Q: What does ML-r2SCAN+rVV10 give for Te26.2Nb4La3O66.8 glass (remark: a learned potential made the glass)?
A: The modulus of elasticity in tension is 48.4 GPa.

Q: What does ML-r2SCAN give for orthorhombic Ag5Al2Au (space group Immm, no. 71)?
A: The predicted electronic band gap is 0.00 eV.

Task: estimate the ML model of a dielectric-dependent hybrid + SOC result for a β-Al1.25In0.5Ga0.25O3/β-AlInxGa1−xO3 (x = 0.5) heterostructure, coherently strained to (001)-oriented β-Al0.25In0.25Ga1.5O3 (remark: this method failed a lab check).
Answer: valence band lineup (β-Al1.25In0.5Ga0.25O3 measured from β-AlIn0.5Ga0.5O3) -0.14 eV

Q: What does ML-r2SCAN give for orthorhombic Br2O4Pb3Po (space group Amm2, no. 38)?
A: The effective mass of electrons is 0.44 m_e.